Machine-learning estimates, not calculations

According to ML-predicted HSE, the Be-F pair (Be_C–F_i) in C (No. 227) (remark: shallow levels aren't counted) has a charge-state transition level (-/2-) under the CBM of 1.96 eV.
According to ML-predicted HSE, the vacancy-Mn pair (V_O–Mn_i) in alpha-quartz GeO2 (No. 152) (remark: shallow levels aren't counted) has a charge-state transition level (2+/+) under the CBM of 2.62 eV.
At the ML-estimated HSE level, the Cd-Na pair (Cd_Ga–Na_Ga) in GaP (remark: shallow levels aren't counted) shows a charge-state transition level (-/2-) under the CBM of 1.66 eV.
At the estimated HSE level, interstitial Cu next to interstitial N in diamond cubic Si (Fd-3m) (remark: shallow levels aren't counted) shows a charge-state transition level (2+/+) under the CBM of 1.13 eV.